ML-r2SCAN meta-GGA predicts that BaSrIn$_4$Au$_{20}$ [No. 65] has an electrical resistivity at 300 K of 27.2 μΩ·cm.
ML-r²SCAN+rVV10 predicts that Y$_5$SnSe$_4$ [No. 87] has a compression modulus of 78 GPa.
ML-r2SCAN meta-GGA gives Mg$_2$RhIr [No. 8] a shear modulus G of 60 GPa.
ML-r²SCAN with HSE06 band edges predicts that As on S's site in Cu2HgSiS4 [Pmn21] (in the growth that favours it most) (remark: further charges may be stable) has a midgap formation energy of 0.92 eV.